1L-MoTe2 in contact with Ti(0001) / ML-r2SCAN+rVV10 / unrelaxed work of separation W_sep 1.61 J m-2
BaMnC (P4/nmm) / ML-r2SCAN, quasi-harmonic to first order / mean linear thermal expansion coefficient at 300 K from r2SCAN 12.9 ppm/°C
Ge0.25Sb0.23Te0.52 glass / ML-r2SCAN with HSE06's shift (remark: a learned potential made the glass; this method failed a lab check) / predicted Tauc band gap 0.48 eV
tetragonal Ca2Au4In3Ge (P-4m2) / ML-r2SCAN / bare plasma frequency ω_pl 4.94 eV
NbTi/HfO2 interface / ML-r2SCAN (remark: a learned potential made the glass; this method failed a lab check) / eWF 3.66 eV
KCoO2 (P3m1) / ML-HSE06 (remark: without LO-TO splitting) / highest optical phonon frequency at Γ 711 cm^-1
amorphous Sr40Zr34La26 oxide / ML-r2SCAN+rVV10 (remark: a learned potential made the glass) / mass density 5.20 g/cm^3
cubic Zr6Zn6N (Fd-3m) / ML-PBEsol / K_0 126 GPa